Estimated by a model fitted to DFT

formula; symmetry; case; method; remark; (1+/0) defect level above the top of the valence band [eV]
HfO₂; Pca2₁; N–Li defect pair (Nᵢ–Li_Hf); ML-estimated hybrid DFT (HSE06); shallow levels aren't counted; 1.62